# Neural-network predictions for materials that may not exist (not first-principles results)

With ML-r2SCAN+rVV10, we obtain for I4/mmm Gd2BiO2(101) on F-43m GaP(111)B (remark: this method failed a lab check) a work of separation of 1.27 J/m². Calculations on the Ge/ZnSe0.625S0.375 heterojunction, coherently strained to (001)-oriented Si0.75Ge0.25 with ML-HSE06 + spin-orbit coupling (remark: this method failed a lab check) yield a hole barrier from the first layer into the second of 1.73 eV. With ML-r2SCAN+rVV10, we obtain for aluminum hafnium silicon niobium oxide glass (Hf/(Al+Hf+Si+Nb) = 0.25, Si/(Al+Hf+Si+Nb) = 0.14, Nb/(Al+Hf+Si+Nb) = 0.06) (remark: a learned potential made the glass) a Young's modulus of 133 GPa. With ML-r2SCAN+rVV10, we obtain for tetragonal aluminium vanadate in I-4, No. 82 (remark: without LO-TO splitting) a top optical phonon of 1042 cm-1. With an ML model of the study of a defect (r2SCAN+rVV10, against HSE06's band edges), we obtain for interstitial H in Na5Ca3Sb3Te2As2 in F-43m (remark: further charges may be stable) a defect's formation energy in mid-gap, under the growth that favours it of 1.27 eV. With ML-r2SCAN+rVV10 with HSE06 band edges, we obtain for monolayer h-BN on Re(0001) (remark: this method failed a lab check) an electron barrier of 2.15 eV. Calculations on a (10-10) slab of trigonal CaMn2P2 in P-3m1, No. 164 (from the bulk band edges) with ML-HSE06 hybrid DFT yield an ionization energy of 4.89 eV. With an ML model of a learned potential, we obtain for amorphous As93Ta7 oxynitride with 12% N a density of 4.10 g/cm³. Calculations on the In0.125Al0.875As0.4375P0.5625/AlP0.9375As0.0625 heterojunction, coherently strained to (110)-oriented GaAs with ML-HSE06 + spin-orbit coupling (remark: this method failed a lab check) yield an electron barrier from the first layer into the second of -0.21 eV. Calculations on a (10-1) slab of monoclinic Be2TiO4 in P21/c, No. 14 with ML-r2SCAN meta-GGA yield a surface energy of 0.94 J/m2. With ML-r2SCAN+rVV10 with HSE06 band edges, we obtain for ML SnS2 on a Cu3Au(111) electrode (remark: this method failed a lab check) an electron barrier of 0.18 eV. Calculations on Se-Ge-Ga glass (35 at.% Ge and 28 at.% Ga, balance Se) with ML-r2SCAN+rVV10 (remark: a learned potential made the glass) yield a formation energy of -0.26 eV/atom. With ML-r2SCAN meta-GGA, we obtain for tetragonal LaAgRh5 in P4/mmm, No. 123 a phonon-limited resistivity at 300 K of 35.8 μΩ cm. Calculations on tetragonal barium metaniobate in P4/m, No. 83 with ML-r2SCAN meta-GGA yield a static permittivity of 89. Calculations on In0.5Al0.3125Ga0.1875As/Si0.21875Ge0.78125 on Ge(110) with ML-HSE06 + spin-orbit coupling (remark: this method failed a lab check) yield a hole barrier from the first layer into the second of -0.38 eV. Calculations on monoclinic calcium tungstate in P2/c, No. 13 with ML-r2SCAN meta-GGA yield a hole mass of 3.04 m_e. Calculations on Ca8HfTi7O24 in I4mm with ML-r2SCAN meta-GGA yield an energy of formation of -3.45 eV/atom. Calculations on amorphous Ti63Al37 oxide with ML-r2SCAN meta-GGA (remark: a learned potential made the glass) yield a static dielectric constant of 20.6. Calculations on orthorhombic Mn4Ni2Mo2WO15 in Cmcm, No. 63 with ML-HSE06 hybrid DFT yield an electronic permittivity of 4.37. With ML-DFT (PBEsol), we obtain for a (110) slab of monoclinic Ba2SiSb6 in C2/m, No. 12 a work function of 3.72 eV. Calculations on Mg on Sn's site in Ag2MgSnTe4 in I-4 with ML-HSE06 hybrid DFT (remark: further charges may be stable) yield a transition level above valence band (+1/0) of 0.04 eV. Calculations on the TiN–Si(100) interface with ML-r2SCAN meta-GGA yield an interface energy of 2.00 J/m². Calculations on the (010) surface of Hf2AuAs6 in Pca21 with ML-RPBE yield an adsorption energy of OH by RPBE of -0.10 eV. With ML-r2SCAN+rVV10 with HSE06 band edges, we obtain for Li on Pb's site in CuAlPbS4 in I-4 (remark: further charges may be stable) a transition level above valence band (0/-1) of 0.28 eV.